a-Si0.3C0.47H0.23 (2.321 g/cc) / ML-r2SCAN+rVV10 (remark: a learned potential made the glass) / ΔE_form: 0.15 eV per atom
amorphous Ta63W19La18 oxide / ML-r2SCAN+rVV10 (remark: a learned potential made the glass) / ΔE_form: -2.99 eV per atom
a-ZnO-Ta2O5-Nb2O5 (molar ratio 59.2:27.5:13.4) / ML-r2SCAN+rVV10 (remark: a learned potential made the glass) / ΔE_form: -2.58 eV per atom
amorphous La37Hf32Nb31 oxide / ML-r2SCAN+rVV10 (remark: a learned potential made the glass) / ΔE_form: -3.50 eV per atom
a-Te43Mg32S25 / ML-r2SCAN+rVV10 (remark: a learned potential made the glass) / ΔE_form: -0.70 eV per atom
amorphous Sb16In6Te78 / ML-r2SCAN+rVV10 (remark: a learned potential made the glass) / ΔE_form: 0.01 eV per atom
a-B0.69Si0.31O1.4N0.17 / ML-r2SCAN+rVV10 (remark: a learned potential made the glass) / ΔE_form: -2.44 eV per atom
a-Al2O3-Ta2O5-ZrO2 (molar ratio 67.6:17.6:14.8) / ML-r2SCAN+rVV10 (remark: a learned potential made the glass) / ΔE_form: -3.21 eV per atom
amorphous Al36Si33Hf31 oxide / ML-r2SCAN+rVV10 (remark: a learned potential made the glass) / ΔE_form: -3.26 eV per atom
Fe80P16Si4 metallic glass / ML-r²SCAN (remark: a learned potential made the glass) / ΔE_form: -0.09 eV per atom
amorphous Mo59Si41 oxynitride with 50% N / ML-r2SCAN+rVV10 (remark: a learned potential made the glass) / ΔE_form: -1.68 eV per atom
a-Te42Si25As22S11 / ML-r2SCAN+rVV10 (remark: a learned potential made the glass) / ΔE_form: -0.04 eV per atom